Surrogate-model predictions

surrogate r²SCAN+rVV10 gives Fm-3m LaMg3(100) on P63/mmc Ti2GaC(0001) a work of separation (WoS) of 2.4 J/m^2.

surrogate r²SCAN+rVV10 predicts that P63/mcm Hf5Ge3(10-10) on Fd-3m Ge(110) (remark: this method failed a lab check: work of separation) has a work of separation (WoS) of 3.1 J/m^2.

surrogate r²SCAN+rVV10 gives cubic ZrMo2 (100) covered by cubic ScSb (100) a work of separation (WoS) of 2.3 J/m^2.

surrogate r²SCAN+rVV10 predicts that tetragonal NdSF (001) covered by hexagonal NbN (10-10) (remark: this method failed a lab check: work of separation) has a work of separation (WoS) of 0.6 J/m^2.

surrogate r²SCAN+rVV10 gives cubic PtAl (110) covered by cubic Co2FeAl (111) a work of separation (WoS) of 3.7 J/m^2.

surrogate r²SCAN+rVV10 predicts that rhombohedral Bi (01-12) covered by cubic PrH2 (111) has a work of separation (WoS) of 1.1 J/m^2.

surrogate r²SCAN+rVV10 predicts that hexagonal NbSe2 (0001) covered by cubic YZn (100) has a work of separation (WoS) of 2.9 J/m^2.

surrogate r²SCAN+rVV10 predicts that cubic Tl2PtCl6 (110) covered by cubic LuPd (100) (remark: this method failed a lab check: work of separation) has a work of separation (WoS) of 2.5 J/m^2.